Estimates, from a fitted model

ML-estimated static dielectric constant ε(0):
AlNd₃O₆ 15.9
Ca₃MgNb₂O₉ 26.6
B₃GdO₁₀Sr₄ 10.7
EuNbO₆Sr₂ 31.5
YMg₀.₇Fe₀.₃O₃ 17.4
Sr3Nb2NiO9 (P-3m1) 31.0
CGeO4 5.1
BaMgO₆Se₂ 8.6